Machine-learning estimates, not calculations

When a single Fe atom replacing Hf and the Li-on-Hf substitution side by side in HfO2 [Pca21] is calculated with ML-estimated HSE06 (remark: shallow levels aren't counted), the ε(0/-1) − E_V is 1.2 eV.
When the Zr_Si substitutional defect paired with one P atom in place of a host Si atom at nearest-neighbour distance in beta-Si3N4 is calculated with ML-estimated HSE06 (remark: shallow levels aren't counted), the ε(-2/-3) above the valence band maximum is 5 eV.
We ran ML-HSE06 on Cl on C's site next to Ti on C's site in 4H-SiC [P63mc] (remark: shallow levels aren't counted) and found that its E(+3/+2) − E_VBM is 1.69 eV.
When substitutional Nb on the Si site and substitutional F on the O site side by side in low quartz (SiO2) is calculated with surrogate HSE06 (remark: shallow levels aren't counted), the transition level above valence band (-1/-2) is 7.04 eV.
When the Cl_N-Li_Al pair in wurtzite AlN is calculated with ML-predicted HSE06 (remark: shallow levels aren't counted), the ε(+1/0) referenced to the valence band edge is 0.84 eV.
We ran surrogate HSE06 on the 1NN complex of Mn at an interstitial site with La on the Hf sublattice in HfZrO4 [Pc] (an ordered alloy) (remark: shallow levels aren't counted) and found that its ε(-3/-4) referenced to the valence band edge is 5.58 eV.
We ran ML-HSE06 on C substituting for La immediately neighbouring the Hf_La substitutional defect in hexagonal La2O3 (remark: shallow levels aren't counted) and found that its position of the +3/+2 level above the VBM is 0.49 eV.
When Sc in place of one B atom next to a vacancy on the B site in cubic BN is calculated with ML-predicted HSE06 (remark: shallow levels aren't counted), the ε(0/-1) − E_V is 1.88 eV.
When Fe occupying one Ga site directly beside a single C atom replacing O in monoclinic Ga2O3 is calculated with estimated HSE06 (remark: shallow levels aren't counted), the +5/+4 level relative to the VBM is 0.83 eV.